Estimated by a model fitted to DFT

* 4H-SiC (space group P63mc), interstitial Cl next to one Li atom in an interstitial position: ML-predicted HSE06 energy gain upon Cl_i(-1) + Li_i(+1) → Cl_i–Li_i(0) 1.18 eV
* polar orthorhombic HfO2, Sr atom occupying a Hf site beside S on the O site: surrogate HSE06 complex binding energy, S_O(+4) + Sr_Hf(0) → S_O–Sr_Hf(+4) 3.24 eV